Approximate values from a learned model for real and hypothetical materials

* LaCoAs2 (Cmmm): ML-r2SCAN estimated energy gap 0.00 eV
* InZr$_{3}$N$_{2}$ (No. 194), indium–zirconium anti-site defect pair, charge: 0: ML-r2SCAN ΔE for site exchange of a nearby atom pair 3.29 eV
* Au3Ir2In3 (R3m): ML-r²SCAN+rVV10 ΔH$_{f}$ -0.10 eV per atom
* Cs$_{5}$K$_{5}$Rb$_{12}$Na$_{8}$Sb$_{10}$ (No. 187): ML-HSE06 high-frequency dielectric constant ε$_{∞}$ 5.76
* HgCdTe$_{2}$ (001) (P$\bar{4}$m2) [zincblende (100)]/SnSe$_{2}$ (0001) (P$\bar{3}$m1) interface: ML-r²SCAN+rVV10 with HSE06 band edges valence-band offset (HgCdTe$_{2}$ minus SnSe$_{2}$) 1.12 eV
* MgCl$_{2}$ (0001) (P$\bar{3}$m1)/Si (100) (Fd$\bar{3}$m) interface, coincidence cell 3: ML-r²SCAN+rVV10 with HSE06 band edges valence-band offset (MgCl$_{2}$ minus Si) -3.93 eV
* AlV$_{3}$O$_{9}$ (No. 15), neutral vacant vanadium site, in the vanadium-rich limit: ML-r2SCAN E$_{form}$ 11.35 eV
* CaCuP (No. 194), hydrogen interstitial defect: ML-HSE06 (remark: further charges may be stable) acceptor ionization energy (0/-) 0.00 eV
* Cd$_{3}$MnBr$_{8}$ (No. 166): ML-r²SCAN+U+rVV10 and PBEsol+U high-frequency dielectric constant ε$_{∞}$ 4.07
* Bi$_{4}$Mn$_{3}$ScO$_{12}$ (No. 5): ML-r²SCAN+U electron band mass 1.52 m₀
* CuLuCoO$_{4}$ (No. 10): ML-r²SCAN+U bulk modulus K 164 GPa
* ZrO$_{2}$ (No. 225), (331) surface plane: ML-r2SCAN γ$_{surf}$ 1.31 J m⁻²
* CdSe (000$\bar{1}$) contacted by ZrAg: ML-r2SCAN interfacial energy -0.75 J m⁻²
* BAs (001) contacted by LaB$_{6}$: ML-r2SCAN interfacial energy 1.41 J m⁻²
* AuIn (No. 225), (100) surface plane: ML-r2SCAN γ$_{surf}$ 0.57 J m⁻²
* amorphous SiO2/HfO2 with an oxide layer of 50% Cs and 50% Ra: ML-r2SCAN (remark: a learned potential made the glass; this method failed a lab check; the HfO2 is largely crystalline) ΔV$_{T}$ -1.801 V
* Y5Si3N (P63/mcm), (11-22) surface: ML-r2SCAN work function 3.15 eV
* CaC$_{2}$O$_{4}$ (No. 53), chlorine atom occupying an oxygen lattice site: ML-r²SCAN with HSE06 band edges (remark: further charges may be stable) acceptor ionization energy (0/-) 4.84 eV
* C$_{10}$H$_{12}$ClNO (No. 1), chlorine vacancy ($\mathrm{Vac_{Cl}}$) diffusion, ion charge: 2, path: the easiest: ML-r²SCAN on a learned potential's paths barrier height for migration 1.10 eV
* NaI·H$_{2}$O (No. 51): ML-r²SCAN+rVV10 ΔH$_{f}$ -1.21 eV per atom
* Zn$_{3}$PdO$_{2}$(CoO$_{3}$)$_{2}$ (No. 4): ML-r2SCAN high-frequency dielectric constant ε$_{∞}$ 8.1
* Ag$_{2}$TcCl$_{6}$ (No. 148): ML-r²SCAN+rVV10 ΔH$_{f}$ -0.89 eV per atom
* K2Be3H8 (P21/c): ML-HSE06 estimated energy gap 6.10 eV
* HfZr$_{2}$TiO$_{8}$ (No. 2), (10$\bar{1}$) surface plane: ML-r2SCAN γ$_{surf}$ 1.29 J m⁻²
* RbZnScBr$_{6}$ (No. 163): ML-r²SCAN+rVV10 hole effective mass 6.3 m₀
* InS (No. 122): ML-r²SCAN and r²SCAN+rVV10 static dielectric constant 11.3
* B$_{29}$C$_{10}$Fe$_{45}$P$_{16}$ glass: ML-r2SCAN (remark: a learned potential made the glass) mass density 6.01 g/cc
* Pd$_{4}$Au$_{2}$Zn$_{3}$ (No. 12): ML-r2SCAN bulk modulus K 156 GPa
* amorphous Sb22Ge10Si6Se62: an ML model of a learned potential mass density 4.48 g/cc
* 3C-SiC (100) contacted by Ir$_{2}$P: ML-r²SCAN with HSE06 band edges (remark: this method failed a lab check) electron Schottky barrier 0.56 eV
* La (No. 225), dilute S impurity: ML-r2SCAN ΔH$_{sol}$ (elemental solute reference) -2.82 eV
* Ca$_{2}$PrInTe$_{5}$ (No. 36): ML-r²SCAN+rVV10, without spin-orbit coupling electron band mass 0.35 m₀